rhombohedral NpFrBr6 in R-3m by ML-r²SCAN+rVV10 → me* 4.5 m_e
rhombohedral ScCu3Te3 in R-3 by ML-DFT-r2SCAN → me* 0.99 m_e
hexagonal Gd2RbKO4 in P-6m2 by ML-DFT-r2SCAN → me* 0.79 m_e
hexagonal Sm3WO9Al in P63 by ML-DFT-r2SCAN → me* 3.3 m_e
triclinic NaAsBrF3 in P-1 by ML-DFT-r2SCAN → me* 2.06 m_e
monoclinic C12H10N4 in P21/c by ML-r²SCAN+rVV10 → me* 4.6 m_e
cubic GaBiO3 in Pm-3m by ML-DFT-r2SCAN → me* 0.30 m_e
Be2Bi2B6P2O19 in P-1 by ML-r²SCAN+rVV10 → me* 2.15 m_e
triclinic Mn3Sb5O9I3 in P-1 by ML-r²SCAN+U → me* 1.47 m_e
orthorhombic VLi2I4 in Cmmm by ML-r²SCAN+U+rVV10 → me* 1.95 m_e
orthorhombic CaGeO4 in P212121 by ML-DFT-r2SCAN → me* 0.93 m_e
monoclinic Sc2NaKCl8 in P2/m by ML-r²SCAN+rVV10 → me* 6.4 m_e
monoclinic C11H15Cl2FeO2 in P21 by ML-r²SCAN+rVV10 → me* 29 m_e
trigonal NaSiBO4 in P31c by ML-DFT-r2SCAN → me* 0.55 m_e
hexagonal CuRbSe in P63/mmc by ML-r²SCAN+rVV10 → me* 0.141 m_e
orthorhombic PdO2 in Pnnm by ML-DFT-r2SCAN → me* 1.13 m_e
monoclinic Ba2LiC3F in C2 by ML-DFT-r2SCAN → me* 0.97 m_e
Cs2K2Ba5O7 in P-3m1 by ML-DFT-r2SCAN → me* 0.63 m_e
tetragonal RaLi4N2 in I41/amd by ML-DFT-r2SCAN → me* 0.29 m_e
rhombohedral CaZrAs2O8 in R3 by ML-DFT-r2SCAN → me* 1.17 m_e
triclinic ScNi2CdO6 in P1 by ML-r²SCAN+U → me* 2.41 m_e
K3TeO3F3 in R3 by ML-DFT-r2SCAN → me* 0.79 m_e
GaCl2 in Pnna by ML-DFT-r2SCAN → me* 1.11 m_e
monoclinic ZnBa2Sb2TeO11 in P2/c by ML-DFT-r2SCAN → me* 0.43 m_e